Learned estimates of DFT results for materials that may not exist (not calculations).

Calculations on a BaO (100) (Fm-3m)/AgIn5Se8 (001) (P-42m) junction with ML-r2SCAN+rVV10 (remark: this method failed a lab check) yield a work of separation of 0.6 J/m².